Machine-learning estimates, not calculations

We ran ML-estimated r²SCAN+rVV10 on a film of HoHg(110) on RbTbSe2(10-14) (remark: this method failed a lab check: work of separation) and found that its W_sep is 1.04 J/m².

When a film of trigonal GeO2(01-11) on Cu2ZnSiS4(010) is calculated with ML-estimated r²SCAN+rVV10, the W_sep is 0.77 J/m².

When a film of Ag(110) on TiGa3(101) is calculated with ML-estimated r²SCAN+rVV10, the W_sep is 2.16 J/m².

We ran ML-estimated r²SCAN+rVV10 on a film of KLaTe2(01-12) on BaCu2Se2(001) and found that its W_sep is 0.8 J/m².

When a film of TiW(100) [bcc (100)] on Nb2GaC(0001) is calculated with ML-estimated r²SCAN+rVV10, the W_sep is 4.29 J/m².

When a film of NaBr(100) on CaZn2As2(0001) is calculated with ML-estimated r²SCAN+rVV10, the W_sep is 0.31 J/m².

When a film of MgAg(110) on Hf3AlN(001) is calculated with ML-estimated r²SCAN+rVV10, the W_sep is 2.26 J/m².

We ran ML-estimated r²SCAN+rVV10 on a film of PdSb2(110) on Pt6Si5(001) and found that its W_sep is 2.38 J/m².

We ran ML-estimated r²SCAN+rVV10 on a film of SrN6(011) on ZnSb(010) and found that its W_sep is 0.3 J/m².

When F-43m SiC(110) on P42/mnm MgF2(110) is calculated with ML-estimated r²SCAN+rVV10, the W_sep is 1.32 J/m².

When a film of Sc3InN(100) on NbP(101) is calculated with ML-estimated r²SCAN+rVV10, the W_sep is 3.21 J/m².

We ran ML-estimated r²SCAN+rVV10 on a film of NbSe2(0001) on Bi2O2Se(101) (remark: this method failed a lab check: work of separation) and found that its W_sep is 0.46 J/m².

When a film of Si3Ge(112) [diamond structure (110)] on tetragonal BaTiO3(110) is calculated with ML-estimated r²SCAN+rVV10, the W_sep is 1.81 J/m².

We ran ML-estimated r²SCAN+rVV10 on a film of MgAg(110) on α-W(110) and found that its W_sep is 3.12 J/m².

We ran ML-estimated r²SCAN+rVV10 on a film of ZrSi2(001) on Rb2ZnCl4(001) (remark: this method failed a lab check: work of separation) and found that its W_sep is 0.48 J/m².

When a film of SnTe(111) on WSe2(0001) is calculated with ML-estimated r²SCAN+rVV10, the W_sep is 0.27 J/m².

When a film of TaGe2(10-10) on Hf(0001) is calculated with ML-estimated r²SCAN+rVV10, the W_sep is 3.86 J/m².

We ran ML-estimated r²SCAN+rVV10 on C2/m CoGe(001) on P21/m Pt6Si5(001) and found that its W_sep is 3.08 J/m².

When a film of AuSn(10-10) on Nb5Se4(110) is calculated with ML-estimated r²SCAN+rVV10, the W_sep is 1 J/m².

We ran ML-estimated r²SCAN+rVV10 on a film of PaAs(100) on Co2AlSi2(01-11) and found that its W_sep is 2.28 J/m².

We ran ML-estimated r²SCAN+rVV10 on I4/mcm W5Si3(100) on P-6m2 WC(11-20) and found that its W_sep is 3.14 J/m².

We ran ML-estimated r²SCAN+rVV10 on a film of Cu(110) on MgPdF6(01-12) (remark: this method failed a lab check: work of separation) and found that its W_sep is 2.88 J/m².

When Im-3m W(100) on Pm-3m TiRu(110) is calculated with ML-estimated r²SCAN+rVV10, the W_sep is 5.17 J/m².

When a film of AgAlTe2(101) on InGaSb2(100) [zincblende (110)] is calculated with ML-estimated r²SCAN+rVV10, the W_sep is 0.55 J/m².

When a film of YMg(100) on Ba2NF(10-14) is calculated with ML-estimated r²SCAN+rVV10 (remark: this method failed a lab check: work of separation), the W_sep is 0.99 J/m².

When C2/m Ta2Te3(20-1) on Pnma Cr3C2(101) is calculated with ML-estimated r²SCAN+rVV10, the W_sep is 0.96 J/m².

When a film of Mg(0001) on ZrMo2(111) is calculated with ML-estimated r²SCAN+rVV10, the W_sep is 3.3 J/m².

When a film of LiPd(10-10) on B6As(01-12) is calculated with ML-estimated r²SCAN+rVV10 (remark: this method failed a lab check: work of separation), the W_sep is 2.87 J/m².

We ran ML-estimated r²SCAN+rVV10 on a film of Ta4AlC3(0001) on ThO2(111) (remark: this method failed a lab check: work of separation) and found that its W_sep is 1.61 J/m².

We ran ML-estimated r²SCAN+rVV10 on the Pt3Sn(111)–Ti-terminated 211 MAX-type Ti2SnC(0001) interface (remark: this method has passed no lab check, and failed one on pairs that react) and found that its W_sep is 4.87 J/m².

We ran ML-estimated r²SCAN+rVV10 on a film of TiRe(100) on NaInS2(10-14) (remark: this method failed a lab check: work of separation) and found that its W_sep is 2.16 J/m².

We ran ML-estimated r²SCAN+rVV10 on a film of Pd(111) on Li3Sb(100) (remark: this method failed a lab check: work of separation) and found that its W_sep is 2.17 J/m².